Machine-learning estimates, not calculations

Within surrogate r2SCAN+rVV10, YP(100) on top of WC(10-11) is found to have a work of separation W_sep of 2.1 J/m2.
Cu3Sn(100) on top of KLuS2(10-14) was studied in surrogate r2SCAN+rVV10 (remark: this method failed a lab check: work of separation), where its work of separation W_sep equals 0.5 J/m2.
Within surrogate r2SCAN+rVV10, Ni2In3(01-11) on top of Cs2Se3(110) (remark: this method failed a lab check: work of separation) is found to have a work of separation W_sep of 0.6 J/m2.
Within surrogate r2SCAN+rVV10, BP(110) on top of CaSc2O4(001) is found to have a work of separation W_sep of 1.6 J/m2.
Within surrogate r2SCAN+rVV10, Ti(0001) on top of HfN(100) is found to have a work of separation W_sep of 3.7 J/m2.
Within surrogate r2SCAN+rVV10, P4/mmm PdHg(110) on Ccce AuSn4(001) is found to have a work of separation W_sep of 1.5 J/m2.
Pm-3m MgAg(110) on I4/mmm HfH2(112) was studied in surrogate r2SCAN+rVV10, where its work of separation W_sep equals 2.1 J/m2.
Os(0001) in contact with Zr-terminated CaZrO3(010) was studied in surrogate r2SCAN+rVV10 (remark: this method failed a lab check: a work of adhesion's change between two substrates), where its work of separation W_sep equals 1.8 J/m2.
Within surrogate r2SCAN+rVV10, Immm Na2PtO2(011) on R-3m Ca2Pt3O8(0001) is found to have a work of separation W_sep of 1.5 J/m2.
Within surrogate r2SCAN+rVV10, Be(0001) in contact with InTaO4(−111) (remark: this method failed a lab check: a work of adhesion's change between two substrates) is found to have a work of separation W_sep of 1.5 J/m2.
Within surrogate r2SCAN+rVV10, Pm-3m FeCo(110) on P-3m1 ThCu2P2(10-11) (remark: this method failed a lab check: work of separation) is found to have a work of separation W_sep of 2.9 J/m2.
PdCoO2(01-12) on top of Tc(0001) was studied in surrogate r2SCAN+rVV10, where its work of separation W_sep equals 3.2 J/m2.
TiSi2(010) [Fddd] on top of HoTe(100) was studied in surrogate r2SCAN+rVV10, where its work of separation W_sep equals 1.5 J/m2.
Hf(10-10) on top of Ag2F(01-11) was studied in surrogate r2SCAN+rVV10, where its work of separation W_sep equals 3.6 J/m2.
Nb21S8(100) on top of Cu(111) was studied in surrogate r2SCAN+rVV10, where its work of separation W_sep equals 2.8 J/m2.
Ni3Sn4(100) on top of AlInN2(100) [wurtzite (11-20)] was studied in surrogate r2SCAN+rVV10 (remark: this method failed a lab check: work of separation), where its work of separation W_sep equals 2.3 J/m2.
Within surrogate r2SCAN+rVV10, I-42m Cu2HgSiTe4(001) on F-43m SiC(100) is found to have a work of separation W_sep of 2.4 J/m2.
CdSnP2(100) on top of BeTe(110) was studied in surrogate r2SCAN+rVV10, where its work of separation W_sep equals 0.5 J/m2.
IrO2(101) on top of Au(100) was studied in surrogate r2SCAN+rVV10, where its work of separation W_sep equals 1.5 J/m2.
Within surrogate r2SCAN+rVV10, Cmce KO(110) on P213 RuSi(110) is found to have a work of separation W_sep of 1.5 J/m2.
Within surrogate r2SCAN+rVV10, Fm-3m Cu(110) on P6/mmm ThNi2(10-11) is found to have a work of separation W_sep of 3 J/m2.
Within surrogate r2SCAN+rVV10, cubic CdSe(110) on top of rhombohedral Al2O3(0001) is found to have a work of separation W_sep of 0.8 J/m2.
Within surrogate r2SCAN+rVV10, P63/mmc V2AlC(0001) on Fd-3m ZnAl2O4(111) (remark: this method failed a lab check: work of separation) is found to have a work of separation W_sep of 3.4 J/m2.
P-62m Yb3Si5(10-11) on I4/mmm SrGa4(101) was studied in surrogate r2SCAN+rVV10, where its work of separation W_sep equals 1.8 J/m2.
Within surrogate r2SCAN+rVV10, hexagonal NbN(10-10) on top of SrGa4(101) is found to have a work of separation W_sep of 1.3 J/m2.
Within surrogate r2SCAN+rVV10, Pm-3m LaMg(111) on R-3c AlF3(0001) (remark: this method failed a lab check: work of separation) is found to have a work of separation W_sep of 1.6 J/m2.
Pnma SrRuO3(100) on Fm-3m Co2MnSi(110) was studied in surrogate r2SCAN+rVV10, where its work of separation W_sep equals 2.5 J/m2.
BaMg2P2(10-11) on top of cubic C(111) was studied in surrogate r2SCAN+rVV10, where its work of separation W_sep equals 1.5 J/m2.
Ti2C(111) on top of Ru2Si(001) was studied in surrogate r2SCAN+rVV10, where its work of separation W_sep equals 5.3 J/m2.
I4/mmm In(101) on Fm-3m LiF(100) was studied in surrogate r2SCAN+rVV10 (remark: this method failed a lab check: work of separation), where its work of separation W_sep equals 0.3 J/m2.
Within surrogate r2SCAN+rVV10, Fm-3m NiSi2(111) on Fm-3m Rb2Se(110) (remark: this method failed a lab check: work of separation) is found to have a work of separation W_sep of 0.7 J/m2.
MgAg(100) on top of VN(100) was studied in surrogate r2SCAN+rVV10, where its work of separation W_sep equals 1.5 J/m2.